Surrogate-model predictions

[surrogate r2SCAN+rVV10] P-3m1 SrMg2N2(10-11) with an I-42d CaGeN2(100) overlayer: work of separation = 1.29 J/m²